Wherever a method is named below, the value is a machine-learned estimate of what it would give, not a calculation or measurement. Some random noise has been added.

For the first-neighbour pair formed by a single Au interstitial and substitutional vanadium in germanium, the binding energy (cost of moving the two defects far apart, all species neutral) at the ML-estimated HSE06 level of theory is 2.7 eV.
Note that the ML-estimated HSE06 trapping energy (energy released when the neutral cluster binds one more neutral interstitial) for germanium containing Cu at an interstitial site attached to a dopant-vacancy complex of composition In4V is 1.5 eV.
With the ML-estimated r2SCAN+rVV10 functional, the relaxed separation work (lower of the values for leaving the impurity on the film or on the substrate) for the CuAu(101)/FeB-type TiSi(210) boundary decorated with 3/4 ML of B (remark: this method has passed no lab check, and failed one on pairs that react) works out to 2.4 J/m².
For one As atom in place of a host Te atom paired with the V_Te defect at nearest-neighbour distance in monolayer MoTe2, ML-estimated HSE06 gives the pair binding strength (energy by which the neutral pair lies below its separate neutral constituents) as 0.8 eV.
For reference, the ML-estimated r2SCAN segregation energy (negative when the best interface site is more stable than a site inside the semiconductor) for interstitial Cr at the Si(001) face beneath a layer of K (remark: an idealized interface) is -1.0 eV.
For the Fe_i defect paired with Be on the Al sublattice at nearest-neighbour distance in θ-Al2O3, the defect binding energy (pair and separate parts all uncharged, positive means bound) at the ML-estimated HSE06 level of theory is 6.65 eV.
Using ML-estimated HSE06, we find that the neutral complex binding energy for the As-on-Ge substitution adjacent to Zr at a site normally held by Ge in Ge (Fd-3m) is 1.2 eV.
The entry for SiGe, ordered as zinc blende (the real alloy is random) with Co at an interstitial site sitting right next to B occupying one Si site (remark: all defects neutral) records the ML-estimated HSE06 defect-pair binding energy as 1.0 eV.
For the defect binding energy (pair and separate parts all uncharged, positive means bound) for a single vanadium interstitial as a nearest neighbour of substitutional F on the Si site in SiGe (F-43m), the ML-estimated HSE06 value is 2.6 eV.
ML-estimated r2SCAN puts the relaxed separation energy per unit area for scheelite-type SrMoO4(001) covered first with a sheet density of 1.4e15 H atoms per cm² and then with Pt(111) (remark: not checked against measurements) at 0.1 J/m².
